Surrogate-model predictions

{"compound": "In (110) grown on RbCl (100)", "method": "ML-estimated r²SCAN+rVV10", "remark": "this method failed a lab check: work of separation", "work of separation per unit area [J m-2]": 0.25}